Machine-learning estimates, not calculations

ML-estimated r²SCAN+rVV10 predicts that SrMg(111)/Ca2SnO4(010) (remark: this method failed a lab check: work of separation) has a work of separation of 2.6 J/m².
ML-estimated r²SCAN+rVV10 predicts that Fdd2 Y3Ge5(010) on Cmcm ScGe(111) has a work of separation of 1.5 J/m².
ML-estimated r²SCAN+rVV10 predicts that CoSi2(110)/HfIr3(111) has a work of separation of 4.6 J/m².
ML-estimated r²SCAN+rVV10 predicts that LaPt2(110)/Hf(0001) has a work of separation of 4.2 J/m².
ML-estimated r²SCAN+rVV10 gives Ta2Ni(110)/NbAs(001) a work of separation of 4.9 J/m².
ML-estimated r²SCAN+rVV10 gives MgAu(111)/Mo3B2(100) a work of separation of 2.7 J/m².
ML-estimated r²SCAN+rVV10 gives ZrH2(101)/V3B4(001) a work of separation of 3.7 J/m².
ML-estimated r²SCAN+rVV10 gives Sc(0001)/SiO2(101) (α-cristobalite structure) (remark: this method failed a lab check: a work of adhesion's change between two substrates) a work of separation of 1.6 J/m².